Surrogate-model predictions

estimated r2SCAN+rVV10 gives Be(10-11) (P63/mmc) on TaN(100) (Fm-3m) a work of interfacial separation of 2.64 J m-2. estimated r2SCAN+rVV10 gives TiRu(100) (Pm-3m) on ZrIr3(111) (Pm-3m) a work of interfacial separation of 5 J m-2. estimated r2SCAN+rVV10 predicts that Ru(0001) (P63/mmc) on Nb3Au(100) (Pm-3n) has a work of interfacial separation of 4.94 J m-2. estimated r2SCAN+rVV10 predicts that Rh(111) (Fm-3m) on Sr2NI(0001) (R-3m) (remark: this method failed a lab check: work of separation) has a work of interfacial separation of 0.51 J m-2. estimated r2SCAN+rVV10 predicts that Pd3Sn(110) (Pm-3m) on LaRu2(100) (Fd-3m) has a work of interfacial separation of 3.58 J m-2. estimated r2SCAN+rVV10 predicts that AlGaAs2(100) (P-4m2) [zincblende (110)] on Ba3MgNb2O9(10-12) (P-3m1) has a work of interfacial separation of 1.2 J m-2. estimated r2SCAN+rVV10 predicts that Fm-3m Pd(100) on Pnma SrZrO3(101) (remark: this method failed a lab check: work of separation) has a work of interfacial separation of 1.54 J m-2. estimated r2SCAN+rVV10 predicts that TiAl(110) (P4/mmm) on ZrB2(0001) (P6/mmm) has a work of interfacial separation of 5.34 J m-2. estimated r2SCAN+rVV10 predicts that Si(110) (Fd-3m) on CsF(100) (Fm-3m) has a work of interfacial separation of 0.29 J m-2. estimated r2SCAN+rVV10 gives Co2MnGe(110) (Fm-3m) on CsICl2(01-12) (R-3m) (remark: this method failed a lab check: work of separation) a work of interfacial separation of 1.18 J m-2. estimated r2SCAN+rVV10 predicts that Rb2O(110) (Fm-3m) on Ba2ZnAs2(010) (Ibam) has a work of interfacial separation of 0.61 J m-2. estimated r2SCAN+rVV10 predicts that CaMg2N2(0001) (P-3m1) on AuBr(001) (P42/ncm) has a work of interfacial separation of 0.43 J m-2.